# Learned estimates of DFT results for real and hypothetical materials

With ML-r2SCAN+rVV10, we obtain for bilayer NaTaCl6 (remark: this method failed a lab check) a work of separation of 0.217 J/m2.
With ML-r2SCAN+rVV10, we obtain for SnLiSe2 (021) (Cm) a surface energy per unit area of 0.37 J/m2.
Calculations on MnHf15Ba16O48 (R3m) with ML-r2SCAN yield a compression modulus of 155 GPa.
With an ML model of the study of a defect (r2SCAN, against HSE06's band edges), we obtain for a substitutional vanadium impurity at the magnesium site in wurtzite-derived Mg2PN3 (remark: further charges may be stable) a defect formation energy at mid-gap under the most favorable growth conditions of 1.77 eV.